Estimates, from a fitted model

For each compound: ML-estimated forbidden gap [electronvolts]; ML-estimated Youngs modulus [GPa]; ML-estimated volume per atom [Å³]; ML-estimated bulk modulus B [GPa]; ML-estimated heat conductivity [W/(m K)]
Na0.5GePb1.715Ba0.035S4 2.09 41 24.7 32.5 0.60
TbIn2Si4Ir4 0.42 200 16.97 176 5.9
Ge0.2Te0.1In0.9Se0.8 1.22 43 28.3 33.1 0.9
Ba2NiMg2WO8 3.03 160 13.01 119 2.0
CsEr2SbTe0.21S6.79 2.08 43 27.0 31.6 0.67
HgBe3Se4 2.59 90 19.35 77 3.0
KCl0.94Rb0.06 8.14 22 31.9 17.8 4.1
Ho2W3O12 3.94 90 14.13 73 2.3
Ce3Ag0.6075Bi0.2025SnS7 (P63) 1.89 71 23.7 61 0.9
Ho1.94Tl0.06S3 2.60 90 22.9 80 1.6
Bi2Sb2PbO9 2.84 140 13.77 101 1.8
Al0.41In0.05Ga0.486B0.054N 4.06 280 10.96 201 12
SrSi2RuO7 2.09 120 12.66 87 3.5
Bi2B6H6O15 3.86 62 10.31 39.9 1.8
Na0.17K0.83Cl (Fm-3m) 8.17 25 29.5 19.4 2.8
FeAg2SnSe4 1.02 40 25.8 48.0 0.72
Ge0.2O0.2Bi0.8Se0.8 0.53 55 25.5 49.7 0.52
Ba4Sn3Se9I2 1.77 36 33.2 25.5 0.49
VCl(IO4)2 2.73 39 15.81 27.2 1.3
Hg0.85Cd0.15Se 0.55 40 28.1 54 0.75
Ba2TeS (P4/nmm) 3.23 52 37.4 38.0 2.9
SrZnSF 3.03 90 18.25 66 2.0
Nb2Bi0.4Al1.6PbO9 3.41 150 12.50 113 1.4
SrSnS3 1.68 70 23.0 59 1.0
Co4S3O4 1.35 130 12.35 110 7.5
Sr2GdInTe4.9S0.1 1.43 43 33.4 33.3 0.68
RuSiAs 0.81 240 15.37 162 10
kesterite-type ZnAg2GeSe4 1.60 47 24.4 51 0.62
Ag4Pb3Se4Br4O4 2.07 33 23.1 32.4 0.43
Si0.02Mo0.98Se2 1.45 80 20.1 45.3 26
Ti0.83Ge0.17O2 3.12 230 10.71 201 3.8
Rb2NaInI6 2.16 14 42.7 12.3 0.37